Properties predicted by machine learning for real and hypothetical materials:

La₂Ni₃ZnGe₄ (P-4m2, No. 115) | ML-DFT (r2SCAN) | mean sound velocity vm: 3.07 km s⁻¹